ML-r2SCAN gives a ScNiSi contact to Si(110), with Er segregated at the interface a specific interface energy γ$_{i}$ of 0.22 J/m2.

ML-r2SCAN predicts that a TiTe contact to GaP(110) has a specific interface energy γ$_{i}$ of 0.23 J/m2.

ML-r2SCAN predicts that an Ir contact to H-terminated diamond(111) has a specific interface energy γ$_{i}$ of 1.87 J/m2.

ML-r2SCAN predicts that TaSi2 on 3C-SiC(110) has a specific interface energy γ$_{i}$ of 2.87 J/m2.

ML-r2SCAN gives Ti3Pt on SiGe(001) a specific interface energy γ$_{i}$ of 0.18 J/m2.

ML-r2SCAN gives a ScRu contact to InAlAs$_{2}$(110) a specific interface energy γ$_{i}$ of -0.42 J/m2.

ML-r2SCAN predicts that a Co$_{2}$Si contact to AlGaN$_{2}$(0001) has a specific interface energy γ$_{i}$ of 2.23 J/m2.

ML-r2SCAN gives PdSn3 on Si(110), with segregated Ba a specific interface energy γ$_{i}$ of 0.48 J/m2.

ML-r2SCAN gives a MoN contact to BeTe(001) a specific interface energy γ$_{i}$ of -2.90 J/m2.

ML-r2SCAN gives Hf2Si on GaN(10-10) a specific interface energy γ$_{i}$ of -0.18 J/m2.

ML-r2SCAN predicts that a Rh$_{2}$Ge contact to InAs(100) has a specific interface energy γ$_{i}$ of 0.77 J/m2.

ML-r2SCAN gives YGe on 4H-SiC(0001) a specific interface energy γ$_{i}$ of 1.86 J/m2.

ML-r2SCAN predicts that a PtCoO$_{2}$ contact to AlGaAs$_{2}$(001) has a specific interface energy γ$_{i}$ of -3.23 J/m2.

ML-r2SCAN gives PtAl2 on AlN(0001) a specific interface energy γ$_{i}$ of 2.09 J/m2.

ML-r2SCAN predicts that a Ni$_{2}$Ge contact to 6H-SiC(0001) has a specific interface energy γ$_{i}$ of 1.45 J/m2.

ML-r2SCAN predicts that a Sc$_{5}$Si$_{3}$ contact to Ga$_{2}$AsP(001) has a specific interface energy γ$_{i}$ of -0.55 J/m2.

ML-r2SCAN predicts that a Zr$_{2}$Rh contact to AlGaSb$_{2}$(110) has a specific interface energy γ$_{i}$ of 0.03 J/m2.

ML-r2SCAN gives a CuTe contact to GaN(000$\bar{1}$) a specific interface energy γ$_{i}$ of 1.47 J/m2.

ML-r2SCAN gives VRh on Si(111), with segregated W a specific interface energy γ$_{i}$ of -0.42 J/m2.

ML-r2SCAN predicts that a PdBi$_{2}$ contact to CdSe(10$\bar{1}$0) has a specific interface energy γ$_{i}$ of 0.48 J/m2.

ML-r2SCAN gives an ErBi contact to β-Ga$_{2}$O$_{3}$(001) a specific interface energy γ$_{i}$ of -3.01 J/m2.

ML-r2SCAN gives ZrNi2Si2 on 4H-SiC(000-1) a specific interface energy γ$_{i}$ of 1.65 J/m2.

ML-r2SCAN gives a LaPd$_{5}$ contact to ZnO(10$\bar{1}$0) a specific interface energy γ$_{i}$ of -0.41 J/m2.

ML-r2SCAN gives Zr2Si on Ga2AsSb(110) a specific interface energy γ$_{i}$ of 0.45 J/m2.

ML-r2SCAN predicts that a V$_{2}$C contact to α-Ga$_{2}$O$_{3}$(0001) has a specific interface energy γ$_{i}$ of -0.69 J/m2.

ML-r2SCAN gives Lu on AlGaAs2(001) a specific interface energy γ$_{i}$ of -2.65 J/m2.

ML-r2SCAN predicts that Ba on c-BN(001) has a specific interface energy γ$_{i}$ of 3.26 J/m2.

ML-r2SCAN gives a Pt$_{2}$Ge contact to AlGaAs$_{2}$(001) a specific interface energy γ$_{i}$ of 0.23 J/m2.

ML-r2SCAN predicts that a Re$_{2}$P contact to AlN(0001) has a specific interface energy γ$_{i}$ of 2.44 J/m2.

ML-r2SCAN predicts that FeZn13 on Si(111), with segregated Mg has a specific interface energy γ$_{i}$ of 0.68 J/m2.

ML-r2SCAN gives Au2Pb on 4H-SiC(0001) a specific interface energy γ$_{i}$ of 1.36 J/m2.

ML-r2SCAN gives a Ni$_{2}$In contact to GaN(000$\bar{1}$) a specific interface energy γ$_{i}$ of 1.10 J/m2.